Estimated by a model fitted to DFT

We ran ML-estimated r2SCAN+rVV10 on P63/mcm Ta5N6(0001) on P-31m SrSb2O6(11-20) (remark: this method failed a lab check: work of separation) and found that its interfacial work of separation is 3.85 J m⁻².